The (011̄8) facet of rhombohedral W₃Nb (No. 166) was studied in ML-r2SCAN, where its work function Φ equals 4.46 eV. The (001) facet of tetragonal Zn₂CoSi (No. 136) was studied in ML-r2SCAN, where its work function Φ equals 4.23 eV. Within ML-r2SCAN, the (110) facet of cubic RhRuNbSc (No. 216) is found to have a work function Φ of 4.13 eV. Within ML-r²SCAN+rVV10, the (101̄2) facet of trigonal ZrSc₂S₃ (No. 164) is found to have a work function Φ of 2.86 eV.